compound & space group & method & estimated band-gap energy [eV] \\
\hline
C6H12MgO14P2 & P-1 & ML-r²SCAN+rVV10 & 3.57 \\
C3H10N2TeZn & Pbcm & ML-r²SCAN+rVV10 & 3.51 \\
C8H22Cl2Si3 & C2/c & ML-r²SCAN+rVV10 & 5.38 \\
SrScHf2N4 & R-3m & ML-r2SCAN & 0.00 \\
RbKTeO3 & P-3 & ML-r2SCAN & 3.96 \\
GaAuGe2 & Cmcm & ML-r2SCAN & 0.00 \\
Rh2Pt8Sn & C2/m & ML-r2SCAN & 0.00 \\
NaC2N5 & C2/c & ML-r2SCAN & 4.18 \\
TiTc6Ag & R3m & ML-r2SCAN & 0.00 \\
TiV2B6 & Cmmm & ML-r2SCAN & 0.00 \\
Ge12H8Si2O6 & P21/c & ML-r²SCAN+rVV10 & 1.72 \\
Ga8CuAu & P21/c & ML-r2SCAN & 0.00 \\
NaZrCu2Te4 & P-6m2 & ML-r2SCAN & 0.00 \\
Sr2IrPtSn4 & C2/m & ML-r2SCAN & 0.00 \\
Hf2TeS2 & C2/m & ML-r2SCAN & 0.00 \\
LaCr4O8 & C2/m & ML-r²SCAN+U & 0.04 \\